Estimated by a model fitted to DFT

[ML-estimated r²SCAN+rVV10] α-Th (111)/cubic NaCl (100) interface (remark: this method failed a lab check: work of separation): interface separation energy = 0.28 J/m2